Cr3PtIr4 [I4/mmm] / ML-DFT (r2SCAN) / DOS at EF with SOC 0.76 per eV per atom
Pt7Sb3 [C2/m] / ML-DFT (r2SCAN) / Fermi-surface rms average of vF 3.61 ×10⁵ m/s
Ca3Ce2ZrN6 [C2/m], at 300 K / ML-DFT (r2SCAN) / κ_lat 6.1 W m⁻¹ K⁻¹
FeAs4 [P21/c] / ML-DFT (r2SCAN) / predicted dE_g^dir/d ln V -1.02 eV
Y25Pd6Pt4Se10 [Cmce] / ML-r²SCAN+rVV10 / Im ε_inter at ħω = 1 eV 27.2
OsSb2O7 [Cc] / ML-r²SCAN+rVV10 / abs(P(EF)) 0.7 %
BaSrP2O7 [P21/c] / ML-DFT (r2SCAN) / Debye temperature (ΘD) 357 K
Ge2SbSe3 [P21/m] / ML-r²SCAN+rVV10 / phonon free energy Fph(1000 K) -478 meV per atom
Rb4TeSeO6 [P21/c] / ML-DFT (r2SCAN) / ΣI_IR 3757 km/mol
ordered Zr1.5Ti0.5ScAl2 [P-4m2] / ML-DFT (r2SCAN) / C13 64 GPa
Fe3CuAl2 [Amm2] / ML-DFT (r2SCAN) / C11 233 GPa
WNi2Pt [P4/mmm] / ML-DFT (r2SCAN) / tensile modulus 290 GPa